Estimates from a network trained on simulations for materials that may not exist.

Within ML-r2SCAN+rVV10, a (11-2) slab of CdMgLi4Si2Te8 (space group C2/m) is found to have an IP of 5.35 eV.